Wherever a method is named below, the value is a machine-learned estimate of what it would give, not a calculation or measurement. Some random noise has been added.

Estimated hybrid DFT (HSE06) puts the association energy for neutral pair from neutral constituents (positive if bound) for Na on Ce's site next to interstitial Li in ceria (CeO2) (Fm-3m) at 3.62 eV.
The predicted Eb for neutral pair from neutral constituents (positive if bound) for As on Zn's site next to interstitial C in wurtzite ZnO (P63mc), using estimated hybrid DFT (HSE06), is 1.7 eV.
The estimated hybrid DFT (HSE06) data give the pair binding energy (neutral defects, positive means attraction) for a sodium–indium defect pair (Na_i–In_Sc) in cubic scandium oxide (Ia-3) as 1.0 eV.
This section concerns the Ba–Re complex (Ba_Ti–Re_Ti) in rutile titania, whose binding energy (positive if they attract) (between neutral defects) in estimated hybrid DFT (HSE06) is 2.39 eV.
If you need the binding energy of the complex (energy released on pairing) for neutral defects for a Ti substitutional on Ga neighboring interstitial F (Ti_{Ga}–F_{i}) in zinc-blende GaP, estimated hybrid DFT (HSE06) gives 2.9 eV.
In the case of a pair made of a N atom occupying an O lattice site and a Pt interstitial defect in monoclinic zirconia (#14), the association energy for neutral pair from neutral constituents (isolated defects minus complex) from estimated hybrid DFT (HSE06) is 3.8 eV.
